Surrogate-model predictions

ML-r2SCAN+rVV10 gives the Li2O(110)–Ir(001) interface (remark: this method failed a lab check: a work of adhesion's change between two substrates) a work of separation of 1.7 J/m².

ML-r2SCAN+rVV10 gives MoP(10-10) on Pd3S(001) a work of separation of 2.5 J/m².

ML-r2SCAN+rVV10 gives Pm-3m Cu3Au(110) on I4/mmm Gd2BiO2(101) a work of separation of 1.5 J/m².

ML-r2SCAN+rVV10 gives Pd4S(100) on LuRh2(110) a work of separation of 3.7 J/m².

ML-r2SCAN+rVV10 gives Imm2 Cu2SnTe3(010) on Pm-3m FeNi3(111) a work of separation of 1.8 J/m².

ML-r2SCAN+rVV10 gives KLaO2(10-14) on BAs(110) a work of separation of 0.5 J/m².

ML-r2SCAN+rVV10 predicts that ZrMo2(110) on Ir(100) has a work of separation of 5.9 J/m².

ML-r2SCAN+rVV10 gives BaO2(001) on Cu2ZnSnS4(100) a work of separation of 0.3 J/m².

ML-r2SCAN+rVV10 predicts that NaF(100) on BaS(100) has a work of separation of 0.4 J/m².

ML-r2SCAN+rVV10 gives LaPb3(111) on TiTe2(0001) a work of separation of 0.6 J/m².

ML-r2SCAN+rVV10 predicts that ZrMo2(110) on MgB2(0001) has a work of separation of 5.5 J/m².

ML-r2SCAN+rVV10 predicts that I41/amd Sn(101) on P-3m1 Co2AlSi2(11-20) has a work of separation of 1.9 J/m².

ML-r2SCAN+rVV10 gives NbB2(0001) on Tb(0001) a work of separation of 4.3 J/m².

ML-r2SCAN+rVV10 predicts that RuO2(110) on AuZn(100) has a work of separation of 2.7 J/m².

ML-r2SCAN+rVV10 gives SrCaGe(001) on MoO3(100) a work of separation of 2.2 J/m².

ML-r2SCAN+rVV10 predicts that ThTe(110) on Cu(100) has a work of separation of 2.2 J/m².